These calculated values have been blurred a little, so none is exact.

In approximate r²SCAN+rVV10 with HSE06 band edges, the conduction band offset Ec(SiC) − Ec(MoS2) associated with SiC(111)B (F-43m) on hexagonal MoS2(0001) is 0.44 eV.
For InSb(110) on orthorhombic perovskite BaTiO3(010), approximate r²SCAN+rVV10 with HSE06 band edges gives the conduction band offset Ec(InSb) − Ec(BaTiO3) as -0.10 eV.
The table lists the approximate r²SCAN+rVV10 with HSE06 band edges conduction band offset Ec(Lu2Sn2O7) − Ec(PbS) for Lu2Sn2O7(110) on PbS(110) as about 2.3 eV.
For tetragonal BaTiO3(110) on GaAs(110), the conduction band offset Ec(BaTiO3) − Ec(GaAs) at the approximate r²SCAN+rVV10 with HSE06 band edges level of theory is -1.49 eV.
Turning to Ca3AsN(110) on PdSe(100), the approximate r²SCAN+rVV10 with HSE06 band edges conduction band offset Ec(Ca3AsN) − Ec(PdSe) amounts to about 1.4 eV.
Evaluating the conduction band offset Ec(GaSb) − Ec(MoTe2) for GaSb(110) on hexagonal MoTe2(0001) with approximate r²SCAN+rVV10 with HSE06 band edges gives about -0.01 eV.
The value we adopt for the approximate r²SCAN+rVV10 with HSE06 band edges conduction band offset Ec(MnTe) − Ec(Mg2Sn) of MnTe(0001) on Mg2Sn(111) is -0.37 eV.
The approximate r²SCAN+rVV10 with HSE06 band edges number for the conduction band offset Ec(Ar) − Ec(Sr3Ti2O7) of Ar(100) on Sr3Ti2O7(001) is about 1.00 eV.
This section concerns AgInTe2(110) on cubic GaN(110), whose conduction band offset Ec(AgInTe2) − Ec(GaN) in approximate r²SCAN+rVV10 with HSE06 band edges is -1.3 eV.
The approximate r²SCAN+rVV10 with HSE06 band edges number for the conduction band offset Ec(SiC) − Ec(CrSi2) of SiC(110) (F-43m) on CrSi2(10-10) is about -0.2 eV.
For NdScO3(001) on SrHfO3(001) (remark: 4f levels left out), we find the approximate r²SCAN+rVV10 with HSE06 band edges conduction band offset Ec(NdScO3) − Ec(SrHfO3) to be 0.3 eV.
The entry for Ga2AsP(100) [zincblende (110)] on CaTa4O11(11-20) records the approximate r²SCAN+rVV10 with HSE06 band edges conduction band offset Ec(Ga2AsP) − Ec(CaTa4O11) as about 0.00 eV.
Estimated conduction band offset Ec(Bi2Se3) − Ec(BaSnO3) for R-3m Bi2Se3(0001) on Pm-3m BaSnO3(100) (approximate r²SCAN+rVV10 with HSE06 band edges): about -1.83 eV.
The approximate r²SCAN+rVV10 with HSE06 band edges number for the conduction band offset Ec(CaF2) − Ec(MoS2) of CaF2(111) on rhombohedral MoS2(0001) is 4.0 eV.
Applied to Cmc21 Gd3GaO6(110) on R-3m KHoS2(0001) (remark: 4f levels left out), approximate r²SCAN+rVV10 with HSE06 band edges gives the conduction band offset Ec(Gd3GaO6) − Ec(KHoS2) as about -0.4 eV.
